Q: What does ML-DFT-r2SCAN give for tetragonal CuIrScGe2 in I-4m2, tetragonal?
A: The bulk modulus B is 143 GPa.

Q: What does ML-r2SCAN+rVV10 give for orthorhombic CuAgSe4 in P2_12_12_1, orthorhombic?
A: The bulk modulus B is 39 GPa.

Q: What does ML-r2SCAN+rVV10 give for orthorhombic Lu2BaS4 in Pnma, orthorhombic?
A: The bulk modulus B is 71 GPa.

Q: What does ML-r2SCAN+U give for monoclinic V2LaBaO6 in P2, monoclinic?
A: The bulk modulus B is 170 GPa.

Q: What does ML-r2SCAN+U give for trigonal OsCrTi2Sr4O11 in P-3m1, trigonal?
A: The bulk modulus B is 180 GPa.

Q: What does ML-DFT-r2SCAN give for Y5Ir2Ga5 in R3?
A: The bulk modulus B is 87 GPa.

Task: estimate the ML-DFT-r2SCAN result for tetragonal LiHoC in P4_2/mmc, tetragonal.
Answer: bulk modulus B 81 GPa

Task: estimate the ML-r2SCAN+rVV10 result for hexagonal ScFeSe3 in P-6m2, hexagonal.
Answer: bulk modulus B 43 GPa